Surrogate-model predictions

We ran ML-estimated HSE06 on substitutional Fe on the Ga site adjacent to the C-on-O substitution in β-Ga2O3 and found that its fixed-charge binding energy for C_O(0) + Fe_Ga(0) → C_O–Fe_Ga(0) is 0.02 eV.
We ran estimated r2SCAN on Cr_i in the +3 charge state in SiC [P63mc] (4H) and found that its activation energy for migration is 3.07 eV.
When Fe substituting for Si immediately neighbouring a single Cd atom replacing Si in α-quartz SiO2 is calculated with surrogate HSE06 (remark: shallow levels aren't counted), the transition level above valence band (-2/-3) is 4.74 eV.
When substitutional K on the La site with Ge at a site normally held by La as its nearest neighbour in hexagonal La2O3 is calculated with surrogate HSE06, the binding energy (attraction positive) for Ge_La(-3) + K_La(-2) → Ge_La–K_La(-5) is -0.47 eV.
When a complex of magnesium in place of one zirconium atom and a magnesium atom occupying a zirconium site in Hf0.5Zr0.5O2 in hafnia's polar orthorhombic form, with Hf and Zr in alternate (001) planes is calculated with ML-HSE06, the binding energy, neutral complex from neutral partners is 1.73 eV.
We ran ML-HSE06 on a complex of an interstitial Fe atom and the Co interstitial at nearest-neighbour separation in diamond cubic Si [Fd-3m] (remark: shallow levels aren't counted) and found that its +2/+1 level relative to the VBM is 0.27 eV.
When La substituting for Al directly beside Cu at an interstitial site in α-Al2O3 is calculated with ML-predicted HSE06, the binding energy (positive if they attract) (La_Al(0) + Cu_i(+2) → La_Al–Cu_i(+2)) is 0.35 eV.
We ran estimated r2SCAN on migration of interstitial nitrogen in LiTaO3 [R3c] (rhombohedral, charge -1) and found that its hopping barrier for long-range diffusion is 0.88 eV.
When a complex of an oxygen vacancy and an iron atom at an interstitial site in HfO2 [Pca21] is calculated with ML-estimated HSE06 (remark: shallow levels aren't counted), the transition level above valence band (-1/-2) is 5.26 eV.
We ran estimated HSE06 on the V_Sn-Ni_i pair in rutile SnO2 (remark: shallow levels aren't counted) and found that its thermodynamic +2/+1 level above the valence band is 0.95 eV.
When a Mg atom occupying a Cd site beside Br substituting for Te in zinc-blende CdTe [F-43m] is calculated with ML-HSE06, the charge-conserving binding energy for Br_Te(+1) + Mg_Cd(0) → Br_Te–Mg_Cd(+1) is 0.2 eV.
When the Si_Ge-Ti_Ge complex in alpha-quartz GeO2 [P3121] is calculated with ML-estimated HSE06 (remark: shallow levels aren't counted), the transition level above valence band (+1/0) is 0.42 eV.
We ran ML-estimated HSE06 on Sr in place of one Zr atom beside C on the Zr site in zircon, ZrSiO4 (remark: shallow levels aren't counted) and found that its position of the +1/0 level above the VBM is 0.51 eV.
When a single B atom replacing Be directly beside one Li atom in an interstitial position in wurtzite BeO [P63mc] is calculated with ML-estimated HSE06, the energy gain upon B_Be(-2) + Li_i(-1) → B_Be–Li_i(-3) is 3.83 eV.
We ran ML-estimated HSE06 on the La_In substitutional defect and the In vacancy side by side in zinc-blende InP [F-43m] (remark: shallow levels aren't counted) and found that its thermodynamic charge transition level (0/-1) from the valence band is 0.7 eV.
We ran ML-estimated r2SCAN on vacancy-mediated Ge_C (V_C partner) in TiC [Fm-3m] (rock-salt) and found that its kinetic barrier to long-range diffusion is 4.46 eV.